Surrogate-model predictions

Compound; Symmetry; System; Functional; Remark; Result
4H-SiC; -; antimony-for-silicon substitution complexed with an antimony-for-silicon substitution; ML-estimated HSE06; shallow levels aren't counted; (+/0) level relative to the valence band maximum 3.09 eV
tetragonal GeO₂; -; iron-for-germanium substitution complexed with a hafnium-for-germanium substitution; ML-predicted HSE06; -; association energy (Fermi energy at mid-gap, energy released on pairing) 0.16 eV
2H-MoS₂; P6₃/mmc; aluminum-for-molybdenum substitution complexed with the sulfur vacancy; surrogate HSE06; -; association energy (Al_Mo[2−] + V_S[−] ⇌ (Al_Mo-V_S)[3−], energy released on pairing) 0.14 eV
cubic GaSb; F4̄3m; interstitial gold diffusion, zinc-blende, q = +1; ML-estimated HSE06; -; migration barrier 0.31 eV
α-quartz SiO2; P3221; Re on Si's site next to S on O's site; ML-HSE06; shallow levels aren't counted; (2+/+) level relative to the valence band maximum 1.86 eV
α-Al₂O₃; R3̄c; boron-for-aluminum substitution complexed with the cobalt interstitial; surrogate HSE06; -; association energy (B_Al[0] + Coᵢ[0] ⇌ (B_Al-Coᵢ)[0], energy released on pairing) 1.67 eV
o-HfO₂; Pca2₁; scandium-for-hafnium substitution complexed with a tantalum-for-hafnium substitution; ML-predicted HSE06; -; association energy (Sc_Hf[−] + Ta_Hf[0] ⇌ (Sc_Hf-Ta_Hf)[−], energy released on pairing) 0.08 eV
tetragonal ZrO₂; P4₂/nmc; interstitial nickel diffusion, tetragonal, q = 0; ML-r2SCAN; -; migration barrier 1.37 eV
2H-WSe₂; -; strontium-for-tungsten substitution complexed with a tantalum-for-tungsten substitution; ML-HSE06; -; association energy (Sr_W[0] + Ta_W[−] ⇌ (Sr_W-Ta_W)[−], energy released on pairing) 0.33 eV
rutile (TiO₂); -; sodium-for-titanium substitution complexed with a selenium-for-oxygen substitution; ML-predicted HSE06; -; association energy (Fermi level at the host's own trapped hole's level, energy released on pairing) 1.38 eV
zinc-blende GaAs; F-43m; N on As's site next to interstitial Fe; surrogate HSE06; -; association energy (Fermi energy at the valence band edge, energy released on pairing) 0.12 eV
hexagonal AlN; P6₃mc; interstitial silver diffusion, wurtzite, q = 0; ML-r2SCAN; -; migration barrier 0.47 eV
hexagonal ZnO; P6₃mc; interstitial aluminum diffusion, wurtzite, q = +1; ML-predicted HSE06; -; migration barrier 1.13 eV
antiferrodistortive SrTiO₃; -; strontium vacancy complexed with the vanadium interstitial; ML-estimated HSE06; shallow levels aren't counted; (0/−) level relative to the valence band maximum 2.97 eV
alpha-SnO; -; silver-for-tin substitution complexed with the tin self-interstitial; estimated HSE06; -; association energy (Ag_Sn[−] + Snᵢ[2+] ⇌ (Ag_Sn-Snᵢ)[+], energy released on pairing) 0.99 eV
rutile SnO₂; -; magnesium-for-tin substitution complexed with a nitrogen-for-oxygen substitution; estimated HSE06; -; association energy (Mg_Sn[+] + N_O[0] ⇌ (Mg_Sn-N_O)[+], energy released on pairing) 3.16 eV
rhombohedral LaAlO3; R-3c; Be on Al's site next to Hf on La's site; surrogate HSE06; -; association energy (Be_Al[0] + Hf_La[+] ⇌ (Be_Al-Hf_La)[+], energy released on pairing) 0.23 eV
zinc-blende InP; F-43m; La on In's site next to O on P's site; surrogate HSE06; shallow levels aren't counted; (+/0) level relative to the valence band maximum 1.12 eV
diamond cubic Si; -; substitutional potassium impurity complexed with a substitutional antimony impurity; ML-HSE06; shallow levels aren't counted; (0/−) level's depth below the conduction band minimum 0.34 eV
LiTaO3; R3c; In migration by the interstitial mechanism, rhombohedral, charge +1; ML-estimated HSE06; -; migration barrier 1 eV
cubic BAs; F-43m; Cl on As's site next to a vacancy of As; ML-estimated HSE06; -; association energy (Cl_As[+] + V_As[−] ⇌ (Cl_As-V_As)[0], energy released on pairing) 1.21 eV
wurtzite GaN; P6₃mc; hafnium-for-gallium substitution complexed with a sulfur-for-nitrogen substitution; ML-predicted HSE06; -; association energy (Fermi energy at the conduction band edge, energy released on pairing) -0.75 eV
YOF; R-3m; Cr migration by the interstitial mechanism, rhombohedral, charge +1; ML-r2SCAN; -; migration barrier 2.08 eV
cubic In₂O₃; Ia3̄; interstitial manganese diffusion, bixbyite, q = +4; ML-predicted r2SCAN; -; migration barrier 1.32 eV
monoclinic Ga₂O₃; -; arsenic-for-oxygen substitution complexed with a lanthanum-for-gallium substitution; ML-predicted HSE06; -; association energy (As_O[+] + La_Ga[0] ⇌ (As_O-La_Ga)[+], energy released on pairing) 0.23 eV
Cu2O; Pn-3m; Cr migration by the interstitial mechanism, cuprite, charge 0; ML-r2SCAN; -; migration barrier 0.78 eV
cubic CoSi₂; Fm3̄m; V_Si-mediated Ru_Si diffusion, fluorite-type; ML-r2SCAN; -; migration barrier 2.23 eV
zinc-blende ZnS; -; indium-for-zinc substitution complexed with the zinc self-interstitial; ML-predicted HSE06; shallow levels aren't counted; (+/0) level relative to the valence band maximum 3.01 eV
bixbyite Sc₂O₃; -; calcium-for-scandium substitution complexed with a chlorine-for-oxygen substitution; estimated HSE06; shallow levels aren't counted; (−/2−) level relative to the valence band maximum 5.67 eV
CuAu-type In₀.₅Ga₀.₅As; -; oxygen-for-arsenic substitution complexed with the indium vacancy, an ordered alloy; ML-predicted HSE06; -; association energy (O_As[+] + V_In[2−] + e⁻ ⇌ (O_As-V_In)[2−], energy released on pairing) 1.53 eV
Si2N2O; Cmc21; Zn on Si's site next to a vacancy of Si; ML-predicted HSE06; -; association energy (Zn_Si[0] + V_Si[+] ⇌ (Zn_Si-V_Si)[+], energy released on pairing) 1.87 eV
monoclinic InGaZnO₄; P2/m; aluminum-for-gallium substitution complexed with a strontium-for-indium substitution, an ordered alloy; ML-predicted HSE06; shallow levels aren't counted; (+/0) level relative to the valence band maximum 0.21 eV